Calculated results with some random noise added

F in place of one O atom in α-quartz GeO2 [P3121] was studied in approximate HSE06, where its +1/-1 level, VBM-referenced equals 4.71 eV.
Mg on the Zr sublattice adjacent to one La atom in place of a host Zr atom in monoclinic ZrO2 was studied in approximate HSE06 (remark: the host may rearrange around La_Zr–Mg_Zr(+1); a lower state of La_Zr–Mg_Zr(+1) may be missing; the host may rearrange around La_Zr–Mg_Zr(0)), where its thermodynamic charge transition level (+1/0) from the valence band equals 0.87 eV.
Within approximate HSE06, a complex of In substituting for Hf and substitutional Y on the Hf sublattice in baddeleyite-type HfO2 (remark: the host may rearrange around In_Hf–Y_Hf(0)) is found to have a thermodynamic charge transition level (0/-2) from the valence band of 1.2 eV.
Within approximate HSE06, the N_O-Zn_Ga pair in β-Ga2O3 [C2/m] (remark: N_O–Zn_Ga(+1) is lower with its parts further apart; N_O–Zn_Ga(+1) has rearranged away from the named sites; the host may rearrange around N_O–Zn_Ga(+1)) is found to have a +1/0 charge-state transition energy above the VBM of 1.76 eV.
Within approximate HSE06, In on Si's site next to Sn on Si's site in Si-I (remark: at or just beyond a band edge in HSE06) is found to have a +1/0 level relative to the VBM of -0.45 eV.
The nearest-neighbour configuration of a single Mg atom replacing In and the Mg_In substitutional defect in c-In2O3 was studied in approximate HSE06, where its ε(0/-2) referenced to the valence band edge equals 2.36 eV.